Surrogate-model predictions

According to ML-HSE06 hybrid DFT, a defect pair of indium substituting for hafnium and lithium substituting for hafnium (In_Hf–Li_Hf) in baddeleyite-type hafnia (remark: shallow levels aren't counted) has a (0/−1) thermodynamic transition level above the valence band edge of 1.02 eV.
According to estimated HSE06 hybrid DFT, a defect pair of manganese substituting for aluminum and phosphorus substituting for aluminum (Mn_Al–P_Al) in θ-aluminum oxide (C2/m) (remark: shallow levels aren't counted) has a (+1/−1) thermodynamic transition level above the valence band edge of 4.84 eV.
At the ML-predicted HSE06 hybrid DFT level, a defect pair of palladium substituting for germanium and interstitial lithium (Pd_Ge–Li_i) in zinc-blende Si0.5Ge0.5 (long-range-ordered alloy) shows a binding energy Eb for Fermi level in the middle of the gap (isolated defects minus complex) of 0.57 eV.
At the estimated r2SCAN meta-GGA level, interstitial boron (B_i) diffusion in wurtzite zinc(II) oxide (charge state +1) shows a migration barrier of 1.08 eV.
According to surrogate HSE06 hybrid DFT, a defect pair of molybdenum substituting for yttrium and an yttrium monovacancy (Mo_Y–V_Y) in cubic yttria (Ia-3) has a binding energy Eb for Mo_Y× + V_Y′′′ ⇌ (Mo_Y-V_Y)′′′ (isolated defects minus complex) of 0.3 eV.
At the ML-estimated HSE06 hybrid DFT level, a defect pair of hafnium substituting for silicon and a nitrogen monovacancy (Hf_Si–V_N) in beta-silicon nitride (P6_3/m) shows a binding energy Eb for neutral defects (isolated defects minus complex) of 1.78 eV.
At the ML-predicted HSE06 hybrid DFT level, a defect pair of lithium substituting for gallium and molybdenum substituting for gallium (Li_Ga–Mo_Ga) in β-gallium(III) oxide (C2/m) (remark: shallow levels aren't counted) shows a (−1/−2) thermodynamic transition level above the valence band edge of 4.08 eV.
At the ML-estimated HSE06 hybrid DFT level, a defect pair of lanthanum substituting for boron and lithium substituting for boron (La_B–Li_B) in hexagonal boron nitride shows a binding energy Eb for Fermi level in the middle of the gap (isolated defects minus complex) of 1.71 eV.
At the ML-predicted HSE06 hybrid DFT level, Sb on Ga's site next to a vacancy of N in wurtzite GaN (P63mc) (remark: shallow levels aren't counted) shows a (+2/+1) thermodynamic transition level above the valence band edge of 1.87 eV.
At the ML-predicted HSE06 hybrid DFT level, Cu on Zr's site next to F on O's site in monoclinic ZrO2 (P21/c) shows a binding energy Eb for Cu_Zr′′ + F_O• ⇌ (Cu_Zr-F_O)′ (isolated defects minus complex) of 0.99 eV.
At the estimated HSE06 hybrid DFT level, a defect pair of copper substituting for gallium and tantalum substituting for indium (Cu_Ga–Ta_In) in CuAu-type In0.5Ga0.5As (long-range-ordered alloy) shows a binding energy Eb for neutral defects (isolated defects minus complex) of 1.68 eV.
According to ML-estimated HSE06 hybrid DFT, a defect pair of interstitial nickel and a native silicon interstitial (Ni_i–Si_i) in diamond cubic silicon (Fd-3m) has a binding energy Eb for Ni_i× + Si_i′ ⇌ (Ni_i-Si_i)′ (isolated defects minus complex) of 0.84 eV.
According to ML-predicted HSE06 hybrid DFT, interstitial carbon (C_i) diffusion in garnet Y3Al5O12 (charge state +4) has a migration barrier of 1.47 eV.
At the ML-predicted HSE06 hybrid DFT level, a defect pair of phosphorus substituting for zinc and scandium substituting for zinc (P_Zn–Sc_Zn) in InGaZnO4 (IGZO) (P2/m) (long-range-ordered alloy) shows a binding energy Eb for P_Zn• + Sc_Zn• ⇌ (P_Zn-Sc_Zn)•• (isolated defects minus complex) of -0.05 eV.
At the ML-HSE06 hybrid DFT level, a vacancy of Sn next to interstitial Be in α-SnO (P4/nmm) shows a binding energy Eb for V_Sn′′ + Be_i•• ⇌ (V_Sn-Be_i)× (isolated defects minus complex) of 2.52 eV.
At the ML-HSE06 hybrid DFT level, a defect pair of fluorine substituting for oxygen and a native oxygen interstitial (F_O–O_i) in bixbyite indium(III) oxide (Ia-3) shows a binding energy Eb for F_O• + O_i• ⇌ (F_O-O_i)•• (isolated defects minus complex) of -0.33 eV.
According to ML-HSE06 hybrid DFT, a defect pair of fluorine substituting for oxygen and lithium substituting for germanium (F_O–Li_Ge) in rutile germania (remark: shallow levels aren't counted) has a (−1/−2) thermodynamic transition level above the valence band edge of 1.5 eV.
According to estimated r2SCAN meta-GGA, diffusion of silicon-site copper via silicon vacancies in fluorite-type nickel disilicide has a migration barrier of 1.76 eV.
According to ML-r2SCAN meta-GGA, diffusion of tantalum-site scandium via tantalum vacancies in rock-salt tantalum monocarbide has a migration barrier of 4.94 eV.
At the ML-HSE06 hybrid DFT level, a defect pair of boron substituting for tungsten and yttrium substituting for tungsten (B_W–Y_W) in 2H-tungsten disulphide (P6_3/mmc) shows a binding energy Eb for neutral defects (isolated defects minus complex) of 1.49 eV.
At the ML-estimated HSE06 hybrid DFT level, a defect pair of chlorine substituting for arsenic and interstitial nitrogen (Cl_As–N_i) in zinc-blende gallium(III) arsenide (remark: shallow levels aren't counted) shows a (+1/−1) thermodynamic transition level above the valence band edge of 1.3 eV.
According to estimated HSE06 hybrid DFT, a defect pair of fluorine substituting for tellurium and interstitial manganese (F_Te–Mn_i) in cubic cadmium telluride (remark: shallow levels aren't counted) has a (+2/+1) thermodynamic transition level above the valence band edge of 0.88 eV.
According to ML-HSE06 hybrid DFT, a defect pair of fluorine substituting for oxygen and rhenium substituting for scandium (F_O–Re_Sc) in cubic scandia (Ia-3) has a binding energy Eb for neutral defects (isolated defects minus complex) of 0.74 eV.
According to surrogate HSE06 hybrid DFT, a defect pair of gallium substituting for aluminum and titanium substituting for lanthanum (Ga_Al–Ti_La) in rhombohedral LAO (remark: shallow levels aren't counted) has a (+2/+1) thermodynamic transition level above the valence band edge of 0.17 eV.